monoclinic Ag₃GdBr₆ (C2, monoclinic) by ML-HSE06 hybrid DFT -> predicted E_g 3.5 eV
MoFe7As16 (P2/m) by ML-r2SCAN meta-GGA -> resistivity ρ at 300 K 82 uOhm cm
orthorhombic CoIrO₃ (Pnma, orthorhombic) by ML-r2SCANh (remark: without LO-TO splitting) -> highest optical phonon frequency at Γ 686 cm-1
AgCu2GaSe4 (I-42m) by ML-r2SCAN+rVV10 -> elastic shear modulus 12 GPa
orthorhombic CH₄AgClN₂S (Pbca, orthorhombic) by ML-r2SCAN+rVV10 -> hole effective mass m_p* 2.3 m_0
LiCoO2 (Cmc21) by ML-HSE06 hybrid DFT -> predicted E_g 3.4 eV
Co(0001) (P6₃/mmc)/AgGaTe₂(110) (I4̄2d) interface by ML-r2SCAN+rVV10 with HSE06 band edges (remark: this method failed a lab check) -> Schottky barrier to the conduction band 0.2 eV
tetragonal Mg₅SeS₄ (I4/mmm, tetragonal), Cl incorporated on the S sublattice (Cl_S), at the allowed chemical potentials that minimize its formation energy by ML-r2SCAN with HSE06 band edges (remark: further charges may be stable) -> formation energy ΔE_f with the Fermi level at the center of the bandgap -0.6 eV